ML-r2SCAN+rVV10 gives a NiSi2 (110) contact to monolayer α-In2Se3 (octahedral In down) a unrelaxed work of separation of 0.7 J/m².

ML-r2SCAN+rVV10 predicts that monolayer GaTe on CuZn(110) has a unrelaxed work of separation of 0.4 J/m².